Estimates from a network trained on simulations for materials that may not exist.

| Compound | Space group | Case | Method | Remark | Result |
|---|---|---|---|---|---|
| ZnSnP2 | I-42d | Sb on Sn's site | ML-r²SCAN with HSE06 band edges | further charges may be stable | acceptor ionization energy (-/0) 1.59 eV |
| yttrium scandate | No. 185 | Zr_Sc | ML-DD-RSH-CAM | further charges may be stable | (0/+) defect level above the top of the valence band 5.24 eV |
| Ba-doped Rh at 500 K | - | - | ML-DFT (r2SCAN) | - | Gibbs energy of GB segregation -2.18 eV |
| Zr₃CN | No. 70 | - | ML-DFT (r2SCAN) | - | estimated Eg 0.00 eV |
| amorphous La₂O₃-P₂O₅ (molar ratio 81:19) | - | - | ML-r²SCAN with HSE06's shift | a learned potential made the glass; this method failed a lab check | estimated Tauc gap 5.28 eV |
| PtSn₂ contact on BAs(001) | - | - | ML-DFT (r2SCAN) | - | specific interface energy γi 0.73 J/m² |
| Ba2MgIr2Ga | Ibam | - | ML-DFT (r2SCAN) | - | plasma energy 2.70 eV |
| TmMgScCo | No. 129 | - | ML-DFT (r2SCAN) | - | plasma energy 3.61 eV |
| c-BN(110)/Sr₃Ti₂O₇(001) interface | - | - | ML-r²SCAN+rVV10 with HSE06 band edges | - | Ev(film) - Ev(substrate) 0.03 eV |
| MgMnGeO₄ | No. 91 | - | ML-DFT (r2SCAN) | - | electronic part of the relative permittivity (εel) 3.65 |
| CaSnO3 | Pm-3m | Sb on Sn's site | ML-hybrid DFT (HSE06) | further charges may be stable | (0/+) defect level above the top of the valence band 3.64 eV |
| CaPtGa2O5 | Pccn | interstitial H, in the growth that favours it most | ML-r²SCAN with HSE06 band edges | further charges may be stable | E_form (EF at midgap) 1.50 eV |
| NaF(100)/Bi₄Ge₃O₁₂(100) interface | - | - | ML-r²SCAN+rVV10 with HSE06 band edges | - | Ev(film) - Ev(substrate) -1.52 eV |
| FeNiIrGa | I-4m2 | - | ML-DFT (r2SCAN) | - | estimated Eg 0.00 eV |
| Ba2Nd4Cu2Po4S5O33 | P-1 | at 300 K | ML-DFT (r2SCAN) | - | lattice thermal conductivity κ_pure of isotopically pure material 1.09 W/(m K) |
| amorphous ZnO-Ga₂O₃-MgO (molar ratio 51.8:17.6:30.6) | - | - | ML-r²SCAN+rVV10 | a learned potential made the glass | ΔEf -2.02 eV per atom |
| Er₅Ir₄Si₁₀ | No. 127 | (111)-oriented surface | ML-DFT (r2SCAN) | - | vacuum work function 4.07 eV |
| Rh3Se8 on BAs(001) | - | - | ML-DFT (r2SCAN) | - | specific interface energy γi 0.59 J/m² |
| amorphous Si₀.₉₄Hf₀.₀₆O₀.₁₁N₁.₂₆ | - | - | ML-r²SCAN+rVV10 | a learned potential made the glass | material density 3.48 g/cm^3 |
| CuBe2AlSe4 | Cm | neutral Se vacancy, Se-rich | ML-DFT (r2SCAN) | - | formation energy 3.20 eV |
| amorphous Na₂O-GeO₂-Al₂O₃ (molar ratio 30.6:50.7:18.7) | - | - | ML-r²SCAN+rVV10 | a learned potential made the glass | ΔEf -2.29 eV per atom |
| strontium trisulfide | No. 113 | F_S | ML-hybrid DFT (HSE06) | further charges may be stable | acceptor ionization energy (-/0) 0.85 eV |
| BeCN2 | Pnma | - | ML-DFT (r2SCAN) | - | effective mass of electrons 0.87 m₀ |
| Mg5Rh6Ag | Immm | (001) surface | ML-DFT (r2SCAN) | - | γ_surf 1.66 J/m² |